{"compound": "Al₁₆GaAs₁₅ (aluminum gallium arsenide)", "space_group": "I4̄3m", "method": "ML-r2SCAN+rVV10", "shear modulus [GPa]": 39.6}
{"compound": "MoV3C", "space_group": "Pnma", "system": "(102) surface", "method": "ML-PBEsol", "surface energy [J/m²]": 3.19}
{"compound": "TlVF₄·2H₂O (111̄) surface", "space_group": "C2/c", "system": "from the bulk band edges", "method": "ML-HSE06", "ionization potential [eV]": 6.35}
{"compound": "V₂RuB₂ (vanadium ruthenium boride)", "space_group": "P4/mnc", "system": "(100) surface plane", "method": "ML-r2SCAN", "surface energy [J/m²]": 3.30}
{"compound": "a-Mo₀.₈₁Cu₀.₁₉", "method": "ML-r2SCAN", "remark": "a learned potential made the glass; the modulus is about 15% above a fully relaxed glass's", "Young's modulus [GPa]": 158}
{"compound": "CuTe/CdZnTe₂(001) Schottky contact", "method": "ML-r2SCAN with HSE06 band edges", "remark": "this method failed a lab check", "electron barrier [eV]": 0.97}
{"compound": "CuSnAsTe₃", "space_group": "P2₁/m", "method": "ML-HSE06", "estimated band gap [eV]": 0.43}
{"compound": "Fe2SnN3", "space_group": "Cmc21", "method": "ML-r2SCAN", "shear modulus [GPa]": 51}
{"compound": "Rb₂C₆O₄Br₂·2H₂O", "space_group": "P2₁/c", "method": "ML-r2SCAN+rVV10", "remark": "without LO-TO splitting", "highest zone-center phonon frequency [cm⁻¹]": 3393}
{"compound": "CaF₂(110) with a Cu₃Au(111) overlayer", "method": "ML-r2SCAN+rVV10", "remark": "this method failed a lab check", "work of separation [J/m²]": 0.49}
{"compound": "ordered Al₀.₅Ga₀.₅VO₄", "space_group": "P3₁21", "method": "ML-r2SCAN", "electronic permittivity by r2SCAN": 3.14}
{"compound": "Zr3Ir on InAlAs2(001)", "method": "ML-r2SCAN", "interface energy [J/m²]": -0.35}
{"compound": "monolayer SnS₂ on a Co(0001) electrode", "method": "ML-r2SCAN+rVV10", "unrelaxed work of separation [J/m²]": 3.56}
{"compound": "La₂W₂C₃ (lanthanum tungsten carbide)", "space_group": "C2/m", "method": "ML-r2SCAN", "plasma frequency [eV]": 2.84}
{"compound": "Mg4SiSn", "space_group": "C2/m", "system": "neutral Sn vacancy, Sn-rich", "method": "ML-r2SCAN", "formation energy [eV]": 1.80}
{"compound": "ordered Hg₀.₅Zn₀.₅S", "space_group": "Pna2₁", "system": "temperature: 300 K", "method": "ML-r2SCAN+rVV10", "isotopically pure lattice thermal conductivity [W/(m K)]": 1.04}
{"compound": "KCs₃HfS₄ (potassium cesium hafnium sulfide)", "space_group": "P4̄3m", "method": "ML-r2SCAN+rVV10", "mean electron effective mass [electron masses]": 0.50}
{"compound": "titanium (Ti)", "space_group": "P6₃/mmc", "system": "dilute Pd impurity", "method": "ML-r2SCAN", "heat of solution from its element [eV]": -0.73}
{"compound": "ordered Mg₀.₅Cd₀.₂₅Hg₀.₂₅Te₀.₅S₀.₅", "space_group": "I4̄2m", "method": "ML-HSE06", "estimated band gap [eV]": 1.67}
{"compound": "a-Ca₀.₇Ga₀.₃O₀.₉₉N₀.₁₁/GaN heterojunction", "method": "ML-r2SCAN with hybrid band edges", "remark": "a learned potential made the glass; this method failed a lab check", "electron barrier [eV]": 0.81}
{"compound": "Ca₇CuZn₈O₁₆ (calcium copper zinc oxide)", "space_group": "P2₁", "method": "ML-r2SCANh", "estimated band gap [eV]": 2.62}
{"compound": "Sn₄O₅N₂", "space_group": "I4cm", "method": "ML-r2SCAN", "electronic permittivity by r2SCAN": 4.82}
{"compound": "Ni(H₂PO₄)₂·H₂O", "space_group": "P1̄", "method": "ML-r2SCAN+rVV10", "hole mass [m_e]": 11.5}
{"compound": "monolayer MoS₂ on a Ti₂CCl₂ electrode", "method": "ML-r2SCAN+rVV10 with HSE06 band edges", "remark": "this method failed a lab check", "electron barrier [eV]": 0.56}
{"compound": "melt-quenched amorphous Si₀.₅₉Zr₀.₂₂Al₀.₁₄Ti₀.₀₅O₁.₉₃", "method": "ML-r2SCAN with HSE06's shift", "remark": "a learned potential made the glass; this method failed a lab check", "estimated Tauc gap [eV]": 5.09}
{"compound": "BaZnIn₂Sn₄O₁₀", "space_group": "Pna2₁", "method": "ML-r2SCAN+rVV10", "mean electron effective mass [electron masses]": 0.70}
{"compound": "Cu₂Rh₃Ir₄ intermetallic", "space_group": "C2/m", "method": "ML-r2SCAN", "formation energy [eV per atom]": 0.02}
{"compound": "EuGaO₃/NaSbO₃ heterostructure, coherently strained to (001)-oriented SrZrO₃", "method": "an ML model of a dielectric-dependent hybrid + SOC", "remark": "this method failed a lab check", "electron barrier from the first layer into the second [eV]": -1.90}
{"compound": "C11H5N3O4", "space_group": "P-1", "method": "ML-r2SCAN+rVV10", "bulk modulus [GPa]": 15.7}
{"compound": "Y₄Pu₃NpCl₂₄ (yttrium plutonium neptunium chloride)", "space_group": "C2/c", "method": "ML-r2SCAN+rVV10", "mean electron effective mass [electron masses]": 25.1}
{"compound": "BeAl₂SiN₄", "space_group": "Pc", "method": "ML-r2SCAN", "remark": "without LO-TO splitting", "highest zone-center phonon frequency [cm⁻¹]": 900}
{"compound": "F-43m CuI(110) on F-43m TaRuSb(110)", "method": "ML-r2SCAN+rVV10", "remark": "this method failed a lab check", "work of separation [J/m²]": 1.61}